Surrogate-model predictions

With surrogate r²SCAN+rVV10, we obtain for a cubic SrS (100)/orthorhombic InOF (011) junction a work of separation of 0.8 J m-2.
Calculations on Pt (001)/BaF2 (110) with surrogate r²SCAN+rVV10 (remark: this method failed a lab check: a work of adhesion's change between two substrates) yield a work of separation of 0.5 J m-2.
With surrogate r²SCAN+rVV10, we obtain for P63/mmc MoS2(0001) on Fm-3m CdF2(110) a work of separation of 0.3 J m-2.
With surrogate r²SCAN+rVV10, we obtain for an orthorhombic HfSi2 (021)/orthorhombic Sr2Ta2O7 (010) junction (remark: this method failed a lab check: work of separation) a work of separation of 0.4 J m-2.
Calculations on Fd-3m MgRh2O4(110) on F-43m GaSb(110) with surrogate r²SCAN+rVV10 yield a work of separation of 1.9 J m-2.
Calculations on F-43m GaAs(110) on R-3c AlF3(11-20) with surrogate r²SCAN+rVV10 yield a work of separation of 0.5 J m-2.
Calculations on a cubic CoSi (110)/hexagonal Nb2GaC (10-10) junction with surrogate r²SCAN+rVV10 yield a work of separation of 2.7 J m-2.
Calculations on a cubic NbN (100)/defect chalcopyrite ZnIn2Te4 (001) junction with surrogate r²SCAN+rVV10 (remark: this method failed a lab check: work of separation) yield a work of separation of 1.2 J m-2.
Calculations on Im-3m Ir3Ge7(110) on I4/mcm Mo5Si3(101) with surrogate r²SCAN+rVV10 yield a work of separation of 3.2 J m-2.
Calculations on a WC-type ZrTe (10-11)/rhombohedral CaPtF6 (01-12) junction with surrogate r²SCAN+rVV10 (remark: this method failed a lab check: work of separation) yield a work of separation of 4.8 J m-2.
Calculations on a FeB-type ZrGe (001)/cubic ScB12 (110) junction with surrogate r²SCAN+rVV10 yield a work of separation of 2.8 J m-2.
Calculations on a tetragonal Ta2Ni (211)/zircon-type ZrSiO4 (110) junction with surrogate r²SCAN+rVV10 (remark: this method failed a lab check: work of separation) yield a work of separation of 1.7 J m-2.
With surrogate r²SCAN+rVV10, we obtain for a cubic TmAu (100)/hexagonal Cd (10-11) junction a work of separation of 2.2 J m-2.
Calculations on an orthorhombic Hf3AlN (001)/rhombohedral CaPdF6 (01-12) junction with surrogate r²SCAN+rVV10 (remark: this method failed a lab check: work of separation) yield a work of separation of 6.8 J m-2.
With surrogate r²SCAN+rVV10, we obtain for a tetragonal MgH2 (110)/TiO2 (110) [P42/mnm] junction a work of separation of 1.6 J m-2.
With surrogate r²SCAN+rVV10, we obtain for a cubic FeNi3 (111)/CsCl-type VTc (111) junction a work of separation of 4.6 J m-2.
Calculations on an orthorhombic perovskite SrRuO3 (100)/TaN (10-10) [P-62m] junction with surrogate r²SCAN+rVV10 yield a work of separation of 3.1 J m-2.
With surrogate r²SCAN+rVV10, we obtain for an orthorhombic inverse perovskite Sr3SiO (010)/tetragonal Ba2OTe (001) junction a work of separation of 0.7 J m-2.
With surrogate r²SCAN+rVV10, we obtain for Pm-3m ScPd3(110) on P213 RuSi(110) (remark: this method failed a lab check: work of separation) a work of separation of 3.8 J m-2.
With surrogate r²SCAN+rVV10, we obtain for a face-centered cubic Au (110)/L12 ThRh3 (100) junction a work of separation of 2.9 J m-2.
With surrogate r²SCAN+rVV10, we obtain for a cubic KBr (100)/orthorhombic Te2SO7 (010) junction a work of separation of 0.1 J m-2.
Calculations on an orthorhombic YF3 (101)/rhombohedral RbTmS2 (0001) junction with surrogate r²SCAN+rVV10 yield a work of separation of 0.4 J m-2.
With surrogate r²SCAN+rVV10, we obtain for a face-centered cubic Au (110)/orthorhombic VB (001) junction a work of separation of 3.7 J m-2.
Calculations on a rhombohedral YI3 (0001)/cubic PbF2 (111) junction with surrogate r²SCAN+rVV10 yield a work of separation of 0.3 J m-2.